Throughout this document, values are a machine-learned model's estimates of what the named functional would produce, not calculations or measurements. Some random noise has been added.

The estimated r²SCAN prediction for the interface segregation energy (referenced to the dopant inside the semiconductor, negative if the best interface site attracts it) of S at an interstitial site at the junction of alpha-FeSi2 and Si(001) (remark: an idealized interface) is about -2.73 eV.
As for the (Au_In + Fe_In) complex in cubic In₂O₃, the binding energy E_b (neutral defects, > 0 is attractive) with estimated HSE comes out at 0.0 eV.
The short answer is that the estimated HSE association energy (neutral pair from neutral constituents, positive if bound) for the Na–W complex (Naᵢ–Wᵢ) in beta-gallium sesquioxide is 0.1 eV.
For the Zn_i defect at an interface site in the V3Pd/Si(110) stack (remark: an idealized interface), the estimated r²SCAN dopant segregation energy (best interface site relative to the semiconductor interior, negative if the interface is preferred) is about -2.1 eV.
Checked the estimated r²SCAN segregation energy (final minus initial energy as the dopant leaves the semiconductor interior for the best interface site) for the Sb_Si substitutional defect at the Si(001) face beneath a layer of Y0.6B0.4O1.5 (remark: an idealized interface; a learned potential made the glass) and got about -0.2 eV.
Note on a layer of Cd(0001) on a substrate of tetragonal zirconia-structured HfO2(001) with 5.6e14 O atoms per square centimetre sandwiched between them (remark: not checked against measurements): impurity-modified work of separation with estimated r²SCAN is 1.5 J/m^2.
If estimated r²SCAN is used for a single Mn interstitial where TaMoN meets Ge(001) (remark: an idealized interface), the resulting minimum segregation energy (interface minus semiconductor interior, at the most favourable site) is -2.9 eV.
